Neural-network predictions for possibly hypothetical materials.

crystal & method & remark & Young's modulus [GPa] \\
\hline
non-crystalline zirconium hafnium oxynitride (Hf/(Zr+Hf) = 0.42, N/(N+O) = 0.39) & ML-r2SCAN+rVV10 & a learned potential made the glass & 155 \\